Crystal, Functional, Remark, Hole barrier from the first layer into the second [eV]
BaTiO3/LaLuO3 heterojunction grown on Ba0.5Ca0.5HfO3(001), an ML model of a dielectric-dependent hybrid+SOC, this method failed a lab check, 0.04
β-AlGaO3/β-Al0.5In0.5GaO3 heterojunction grown on β-Al0.5Ga1.5O3(010), an ML model of a dielectric-dependent hybrid+SOC, this method failed a lab check, -0.27
β-Ga2O3/β-Al1.25In0.5Ga0.25O3 heterojunction grown on β-AlIn0.5Ga0.5O3(−201), an ML model of a dielectric-dependent hybrid+SOC, this method failed a lab check, -0.01
AgNbO3/CaTiO3 heterojunction grown on SrTiO3(001), an ML model of a dielectric-dependent hybrid+SOC, this method failed a lab check, 0.88
β-(Al0.625Ga0.375)2O3/β-(Al0.375Ga0.625)2O3 heterojunction grown on β-AlIn0.5Ga0.5O3(010), an ML model of a dielectric-dependent hybrid+SOC, this method failed a lab check, -0.10
KTaO3/NaSbO3 heterojunction grown on Ba0.5Ca0.5Hf0.5Ti0.5O3(001), an ML model of a dielectric-dependent hybrid+SOC, this method failed a lab check, 0.40
LaAl0.25Lu0.75O3/BiInO3 heterojunction grown on PbHf0.75Ti0.25O3(001), an ML model of a dielectric-dependent hybrid+SOC, this method failed a lab check, -0.43
β-Al0.25Ga1.75O3/β-Al0.25In0.5Ga1.25O3 on β-Al0.25Ga1.75O3(001), an ML model of a dielectric-dependent hybrid+SOC, this method failed a lab check, -0.22
PbTiO3/Ca0.5Pb0.5Hf0.75Ti0.25O3 on SrTiO3(001), an ML model of a dielectric-dependent hybrid+SOC, this method failed a lab check, -0.07
β-(Al0.375Ga0.625)2O3/β-Al0.75In0.25GaO3 heterojunction grown on β-Al0.5Ga1.5O3(010), an ML model of a dielectric-dependent hybrid+SOC, this method failed a lab check, -0.01
β-Al0.5In0.5GaO3/β-AlIn0.5Ga0.5O3 heterojunction grown on β-In0.25Ga1.75O3(001), an ML model of a dielectric-dependent hybrid+SOC, this method failed a lab check, 0.22
β-Al0.5In0.25Ga1.25O3/β-Al0.75In0.25GaO3 heterojunction grown on β-Al0.5Ga1.5O3(010), an ML model of a dielectric-dependent hybrid+SOC, this method failed a lab check, 0.09
Ba0.5Ca0.5SnO3/Ba0.5Pb0.5ZrO3 heterojunction grown on Y0.5Bi0.5ScO3(001), an ML model of a dielectric-dependent hybrid+SOC, this method failed a lab check, -1.42
β-Al0.75Ga1.25O3/β-Al0.75In0.25GaO3 on β-Al0.25Ga1.75O3(001), an ML model of a dielectric-dependent hybrid+SOC, this method failed a lab check, -0.03
Ba0.5Ca0.5SnO3/LaScO3 on KTaO3(001), an ML model of a dielectric-dependent hybrid+SOC, this method failed a lab check, -0.84
La0.5Bi0.5GaO3/LaSc0.25Lu0.75O3 on La0.5Y0.5ScO3(001), an ML model of a dielectric-dependent hybrid+SOC, this method failed a lab check, 0.10
β-AlIn0.5Ga0.5O3/β-AlGaO3 heterojunction grown on β-AlGaO3(010), an ML model of a dielectric-dependent hybrid+SOC, this method failed a lab check, 0.04
β-AlGaO3/β-Al1.5In0.5O3 on β-Al1.5In0.25Ga0.25O3(010), an ML model of a dielectric-dependent hybrid+SOC, this method failed a lab check, 0.22
β-Al0.25In0.25Ga1.5O3/β-(In0.125Ga0.875)2O3 heterojunction grown on β-In0.25Ga1.75O3(−201), an ML model of a dielectric-dependent hybrid+SOC, this method failed a lab check, 0.00
β-(Al0.25Ga0.75)2O3/β-Al1.25In0.5Ga0.25O3 heterojunction grown on β-Ga2O3(−201), an ML model of a dielectric-dependent hybrid+SOC, this method failed a lab check, -0.13
LaLuO3/Sr0.5Pb0.5Hf0.75Ti0.25O3 on NaSbO3(001), an ML model of a dielectric-dependent hybrid+SOC, this method failed a lab check, -0.36
LaLuO3/Sr0.5Pb0.5Sn0.5Ti0.5O3 heterojunction grown on SrZrO3(001), an ML model of a dielectric-dependent hybrid+SOC, this method failed a lab check, -0.23
β-Al0.75In0.5Ga0.75O3/β-(Al0.375Ga0.625)2O3 heterojunction grown on β-Al0.75In0.25GaO3(001), an ML model of a dielectric-dependent hybrid+SOC, this method failed a lab check, 0.17
La0.5Bi0.5ScO3/Ba0.5Sr0.5TiO3 on CaZrO3(001), an ML model of a dielectric-dependent hybrid+SOC, this method failed a lab check, 0.58
K0.5Na0.5TaO3/BiGaO3 heterojunction grown on BaZr0.75Ti0.25O3(001), an ML model of a dielectric-dependent hybrid+SOC, this method failed a lab check, -0.65
β-Al0.5In0.25Ga1.25O3/β-(Al0.25Ga0.75)2O3 heterojunction grown on β-AlIn0.5Ga0.5O3(001), an ML model of a dielectric-dependent hybrid+SOC, this method failed a lab check, 0.02
NaTa0.25Sb0.75O3/SrSnO3 on AgNbO3(001), an ML model of a dielectric-dependent hybrid+SOC, this method failed a lab check, 0.03
CaSnO3/NaNb0.75Sb0.25O3 on SrGeO3(001), an ML model of a dielectric-dependent hybrid+SOC, this method failed a lab check, -0.30
β-(Al0.375Ga0.625)2O3/β-(Al0.625Ga0.375)2O3 heterojunction grown on β-Ga2O3(001), an ML model of a dielectric-dependent hybrid+SOC, this method failed a lab check, 0.14
LaAl0.75In0.25O3/PbZr0.25Ge0.75O3 heterojunction grown on K0.5Ag0.5TaO3(001), an ML model of a dielectric-dependent hybrid+SOC, this method failed a lab check, -0.86
β-Ga2O3/β-Al0.5In0.5GaO3 heterojunction grown on β-In0.25Ga1.75O3(010), an ML model of a dielectric-dependent hybrid+SOC, this method failed a lab check, -0.16
KTaO3/LaSc0.75Y0.25O3 on PbSn0.5Ti0.5O3(001), an ML model of a dielectric-dependent hybrid+SOC, this method failed a lab check, -0.06